Machine-learning estimates, not calculations

formula  functional  remark  work of interfacial separation [J m-2]
β-Mo2N(101)/cubic ScPtSb(110) junction  ML-predicted r2SCAN+rVV10  this method failed a lab check: work of separation  3.14
fluorite-type PrH2(111)/trigonal CaMg2Bi2(0001) junction  ML-predicted r2SCAN+rVV10  this method failed a lab check: work of separation  0.87
hexagonal Hf(10-11)/cubic LaPd3(111) junction  ML-predicted r2SCAN+rVV10  -  3.2
Pnma HfSi(001) on Pnma Sr2Sn(100)  ML-predicted r2SCAN+rVV10  this method failed a lab check: work of separation  1.19